a β-Al1.25In0.25Ga0.5O3/β-Ga1.75Al0.25O3 heterostructure, pseudomorphic on β-AlGaO3(001) was studied in an ML model of a dielectric-dependent hybrid + SOC (remark: this method failed a lab check), where its valence-band edge of the first layer above that of the second layer equals -0.16 eV. triclinic MoVF8 [No. 2] was studied in ML-HSE06, where its ε∞ equals 2.65.